# Surrogate-model predictions for known or invented materials (not first-principles results)

compound & theory & remark & effective workfunction Φ$_{eff}$ [eV] \\
\hline
crystalline Nb$_3$ScN$_4$ on top of a-Al$_2$O$_3$, with 2 interfacial O atoms per nm² & ML-r²SCAN & a learned potential made the glass; this method failed a lab check & 4.58 \\
AuPb on top of a-SiO$_2$ & ML-r²SCAN & a learned potential made the glass; this method failed a lab check & 3.85 \\
crystalline Pt3Hf on amorphous HfO2 with 7 O/nm² between them & ML-r²SCAN & a learned potential made the glass; this method failed a lab check & 5.38 \\
Sb$_3$Bi on top of a-SiO$_2$ & ML-r²SCAN & a learned potential made the glass; this method failed a lab check & 4.10 \\
Sb3Ni on amorphous ZrO2 & ML-r²SCAN & a learned potential made the glass; this method failed a lab check & 4.66 \\
CoPb on top of a-Al$_2$O$_3$, with 2 interfacial O atoms per nm² & ML-r²SCAN & a learned potential made the glass; this method failed a lab check & 4.47 \\
ReZr on top of a-Al$_2$O$_3$, with 2 interfacial O atoms per nm² & ML-r²SCAN & a learned potential made the glass; this method failed a lab check & 3.66 \\
crystalline NbRh on top of a-ZrO$_2$, with 7 interfacial O atoms per nm² & ML-r²SCAN & a learned potential made the glass; this method failed a lab check & 4.28 \\